Estimates from a network trained on simulations for known or invented materials (not simulated directly)

Within ML-DFT (r2SCAN), LaYPd4Si4 (Pm, #6) is found to have a position of the lowest plasmon resonance of 15.4 eV. VRu2Co (P4/mmm, #123) was studied in ML-DFT (r2SCAN), where its position of the lowest plasmon resonance equals 10.5 eV. Y2In2AlGe3 (Pmmm, #47) was studied in ML-DFT (r2SCAN), where its position of the lowest plasmon resonance equals 14.3 eV. Within ML-DFT (r2SCAN), HfMo2Mn (I4/mmm, #139) is found to have a position of the lowest plasmon resonance of 12.9 eV.